Estimates only: a machine-learned model predicted what each named method would give, and no value below is a calculation or measurement. Some random noise has been added.

What does surrogate HSE06 give for the interstitial detachment energy (cost of moving the added interstitial far from the cluster, all species neutral) of a single Cl interstitial bound to the vacancy-centred Mg2V cluster in Ge (Fd-3m)? 3.3 eV.
Surrogate HSE06 predicts the vacancy-dopant cluster binding energy (amount by which the neutral cluster lies below all its isolated neutral parts) for a dopant-vacancy complex of composition CSnV in germanium to be 1.1 eV.
Applied to a vacancy with three In and one Se on neighbouring lattice sites in silicon, surrogate HSE06 gives the total complex binding energy (summed formation energies of the neutral constituents minus that of the neutral cluster) as about 7.7 eV.
Next is a vacancy with two Ga and one In on neighbouring lattice sites in Ge, where surrogate HSE06 puts the total binding energy (neutral cluster relative to all its separate neutral parts, positive if bound) at 2.3 eV.
If you need the attachment energy (one extra neutral interstitial joining a neutral cluster, positive if bound) for an interstitial Zn atom held at the N4V complex in Si (Fd-3m), surrogate HSE06 gives 1.68 eV.
